Learned estimates of DFT results

Compound & Space group & Functional & E$_{form}$ [eV/atom] \\
\hline
monoclinic Ni$_{2}$HfGeO$_{6}$ & C2/m, no. 12 & ML-r2SCAN meta-GGA & -2.1 \\